- KCdP [P4/nmm, No. 129], native P interstitial: ML-HSE06 (remark: further charges may be stable) donor ionization energy (+/0) 0.67 eV
- cubic CsK$_2$Sb, Sb vacancy: ML-HSE06 (remark: further charges may be stable) donor ionization energy (+/0) 0.08 eV